Surrogate-model predictions

compound & functional & remark & work per unit area to separate the interface into two free surfaces [J m-2] \\
\hline
tetragonal MgH$_{2}$ (100) on orthorhombic GeSe (001) & ML-predicted r2SCAN+rVV10 & - & 0.34 \\
Cmcm ScGe(010) on I-42d CuAlTe2(110) & ML-predicted r2SCAN+rVV10 & this method failed a lab check: work of separation & 0.97 \\